Rough figures, taken from calculations and perturbed at random

Q: What does approximate hybrid DFT (HSE06) give for the (N<sub>O</sub> + Ge<sub>Zr</sub>) complex in monoclinic ZrO<sub>2</sub> (P2<sub>1</sub>/c, no. 14)?
A: The (3+/+) CTL above the VBM is 2.15 eV.